Estimated by a model fitted to DFT

[estimated HSE06] ordered Hf₀.₅Zr₀.₅O₂ in Pc, iron–lutetium complex (FeHf–LuHf), ordered alloy phase: complex binding energy for Fe_Hf³⁻ + Lu_Hf⁻ -> (Fe_Hf–Lu_Hf)⁴⁻ (positive if bound) = -0.37 eV